crystal; space group; functional; result
C11H15N5OS2; P-1; ML-HSE06; electronic part of the relative permittivity (εel) 3.0
CaAg7FeIn7F48; C2/m; ML-r2SCANh; formation energy -2.2 eV per atom